Estimates, from a fitted model

ML-estimated highest zone-centre phonon frequency [cm-1]
monoclinic SmYCl (C2/m) | 200
AsBeSn | 490
Ce2Ge2.5Al0.27O3.73N3.5 | 940
InKSeO | 580